| compound | symmetry | functional | result |
|---|---|---|---|
| Zn2SeO3 | P21/c | ML-r2SCAN | effective mass (holes) 2.51 m0 |
| BaBiTaO5 | C2/c | ML-r2SCAN | effective mass (holes) 1.15 m0 |
| KDyTaFeO6 | C2/c | ML-r2SCAN | effective mass (holes) 4.2 m0 |
| KRbNaAlO3 | P-1 | ML-r2SCAN | effective mass (holes) 10.6 m0 |
| RbSrPS4 | Pnma | ML-r2SCAN+rVV10 | effective mass (holes) 1.34 m0 |
| C14H16Cl2N2O6 | P-1 | ML-r2SCAN+rVV10 | effective mass (holes) 7.9 m0 |
| GeV2O6 | P42/mnm | ML-r2SCAN+U | effective mass (holes) 6.3 m0 |
| C11H14Ag2I3BiTe2 | P-1 | ML-r2SCAN+rVV10 | effective mass (holes) 2.18 m0 |
| cesium arsenic bromide | P-3m1 | ML-r2SCAN+rVV10 | effective mass (holes) 1.03 m0 |
| CdMnGeO4 | P4122 | ML-r2SCAN+U | effective mass (holes) 5.8 m0 |
| Am3BiO4Cl4 | Pca21 | ML-r2SCAN+rVV10 | effective mass (holes) 22.1 m0 |
| Ba6Eu3V4Sb3O28 | Fm-3m | ML-r2SCAN | effective mass (holes) 9.4 m0 |
| Th2HfTe6 | R-3 | ML-r2SCAN | effective mass (holes) 0.68 m0 |
| Ag2CdSiTe2Se2 | Fmm2 | ML-HSE06 + SOC | effective mass (holes) 0.47 m0 |
| Cd2GaAsS2 | Pmn21 | ML-HSE06 with spin-orbit coupling where it matters, averaged at 300 K, over all directions | ⟨mh*⟩ (HSE06) 0.50 m0 |
| Cu2IBr | C2/m | ML-r2SCAN | effective mass (holes) 1.21 m0 |